Machine-learning estimates, not calculations

surrogate r2SCAN+rVV10 predicts that RbHoSe2 (10-11) [R-3m] covered by tungsten mononitride (10-10) [P-6m2] (remark: this method failed a lab check: work of separation) has a work of separation of 0.34 J/m².

surrogate r2SCAN+rVV10 gives CuAu(101) on GaN(10−10) (wurtzite structure) (remark: this method failed its lab check) a work of separation of 1.62 J/m².

surrogate r2SCAN+rVV10 predicts that ScNiBi (110) [F-43m] covered by titanium hydride (112) [I4/mmm] (remark: this method failed a lab check: work of separation) has a work of separation of 2.18 J/m².

surrogate r2SCAN+rVV10 gives SrAgP (10-10) [P63/mmc] covered by cobalt aluminide (110) [Pm-3m] (remark: this method failed a lab check: work of separation) a work of separation of 1.25 J/m².

surrogate r2SCAN+rVV10 predicts that nickel (001)/B-ended ditungsten boride (001) (CuAl2 structure) (remark: this method has passed no lab check, and failed one on pairs that react) has a work of separation of 4.5 J/m².

surrogate r2SCAN+rVV10 predicts that TmMg (110) [Pm-3m] covered by Co2MnGe (100) [Fm-3m] has a work of separation of 3.81 J/m².

surrogate r2SCAN+rVV10 predicts that zinc monoantimonide (010) [Pbca] covered by copper indium sulfide (101) [I-42d] has a work of separation of 0.72 J/m².

surrogate r2SCAN+rVV10 predicts that AgCu2PS4 (010) [Pmn21] covered by Ti2GaN (0001) [P63/mmc] (remark: this method failed a lab check: work of separation) has a work of separation of 3.51 J/m².

surrogate r2SCAN+rVV10 predicts that titanium (0001)/osmium diboride (210) (ruthenium diboride structure) (remark: this method has passed no lab check, and failed one on pairs that react) has a work of separation of 5.1 J/m².

surrogate r2SCAN+rVV10 gives P4/nmm AgLaOS(001) on P-4m2 AlInP2(001) [zincblende (100)] a work of separation of 2.03 J/m².

surrogate r2SCAN+rVV10 gives tricalcium tungstate (10-1) [P21/c] covered by barium magnesium fluoride (010) [Cmc21] a work of separation of 0.93 J/m².

surrogate r2SCAN+rVV10 gives praseodymium oxyselenide (01-11) [P-3m1] covered by Pd3Te2 (010) [Cmcm] (remark: this method failed a lab check: work of separation) a work of separation of 0.96 J/m².

surrogate r2SCAN+rVV10 gives P42/mnm TaO2(110) on C2/m NbSb2(10-1) a work of separation of 0.93 J/m².

surrogate r2SCAN+rVV10 gives vanadium (110) [Im-3m] covered by Pt3Ge2 (001) [Pnma] a work of separation of 4.15 J/m².

surrogate r2SCAN+rVV10 predicts that strontium chloride (111) [Fm-3m] covered by PrCd (111) [Pm-3m] (remark: this method failed a lab check: work of separation) has a work of separation of 0.32 J/m².

surrogate r2SCAN+rVV10 predicts that Cmcm ScGe2(001) on P-3m1 Ta2C(01-11) has a work of separation of 2.74 J/m².

surrogate r2SCAN+rVV10 predicts that yttrium (0001)/dinickel silicide (101) (Co2Si structure) (remark: this method has passed no lab check, and failed one on pairs that react) has a work of separation of 3.63 J/m².

surrogate r2SCAN+rVV10 predicts that C2/c Cu6Sn5(100) on Fd-3m ZnAl2S4(110) (remark: this method failed a lab check: work of separation) has a work of separation of 0.84 J/m².

surrogate r2SCAN+rVV10 predicts that P63/mmc Zr3Al3C5(0001) on Pm-3m BaMoO3(100) has a work of separation of 2.74 J/m².

surrogate r2SCAN+rVV10 gives bismuth telluride (0001) [R-3m] covered by CuBS2 (101) [I-42d] a work of separation of 0.5 J/m².

surrogate r2SCAN+rVV10 predicts that lead tetrafluoride (001) [I4/mmm] covered by TiRu (100) [Pm-3m] (remark: this method failed a lab check: work of separation) has a work of separation of 8.01 J/m².

surrogate r2SCAN+rVV10 predicts that P6/mmm Li3N(10-10) on I4/mcm Ba3TiS5(001) has a work of separation of 0.56 J/m².

surrogate r2SCAN+rVV10 predicts that Sc(0001) on V-ended VB2(0001) (aluminium diboride structure) (remark: this method has passed no lab check, and failed one on pairs that react) has a work of separation of 3.76 J/m².

surrogate r2SCAN+rVV10 predicts that Fm-3m Co2MnSi(110) on I4/mcm Co2B(101) has a work of separation of 4.2 J/m².

surrogate r2SCAN+rVV10 gives SrNb4O6 (001) [P4/mmm] covered by TiRu (110) [Pm-3m] a work of separation of 2.21 J/m².

surrogate r2SCAN+rVV10 predicts that potassium zinc fluoride (100) [Pm-3m] covered by ruthenium disulfide (100) [Pa-3] has a work of separation of 0.83 J/m².

surrogate r2SCAN+rVV10 gives lead chlorofluoride (001) [P4/nmm] covered by lanthanum nitride (100) [Fm-3m] a work of separation of 0.44 J/m².

surrogate r2SCAN+rVV10 gives Pm-3m ZrRu(100) on P3121 IrGe4(0001) a work of separation of 4.27 J/m².

surrogate r2SCAN+rVV10 predicts that CuZn(110) on WB(112) (α-MoB structure) (remark: this method has passed no lab check, and failed one on pairs that react) has a work of separation of 3.2 J/m².

surrogate r2SCAN+rVV10 predicts that Sc3InN (110) [Pm-3m] covered by Ru5Si3 (110) [Pbam] has a work of separation of 3.42 J/m².

surrogate r2SCAN+rVV10 predicts that lithium selenide (110) [Fm-3m] covered by rubidium oxide (110) [Fm-3m] has a work of separation of 0.66 J/m².

surrogate r2SCAN+rVV10 gives R-3m AgInO2(11-20) on C2/m ZnV2O6(201) a work of separation of 0.96 J/m².